Estimates for ideal, clean interfaces

Crystal  Method  Work of separation [J m-2]
cubic PmPo(100) covered by monoclinic CuAl(001)  ML-predicted r2SCAN+rVV10  1.67
P4/mbm V3B2(100) on P4/mmm MnAl(001)  ML-predicted r2SCAN+rVV10  5.19